Estimates, from a fitted model

Table. ML-estimated average atomic volume [Å³ per atom].
AgAlBr₄: 32
AlH₂Li₃O₁₇P₄V₂: 10.3
LiSnH₂C₂O₅F: 11.7
AgEr₂KS₄: 23
FLi₂O₅SeTb: 12.0
Al₁₈Bi₃Gd₂Ni₆Pd₃: 16.9
Ni₁₃Sr: 12.4
monoclinic Dy₂HgO₄ [C2/m, No. 12]: 14.9